Rough figures, taken from calculations and perturbed at random

4H-SiC, Ge substituting for Si next to a C atom at an interstitial site | approximate HSE06 | position of the +2/+1 level above the VBM: 0.88 eV
beta-Ga2O3 (space group C2/m), C on O's site next to Li on Ga's site | approximate HSE06 (remark: C_O–Li_Ga(-1) has rearranged away from the named sites; C_O–Li_Ga(-2) has rearranged away from the named sites) | transition level above valence band (-1/-2): 3.23 eV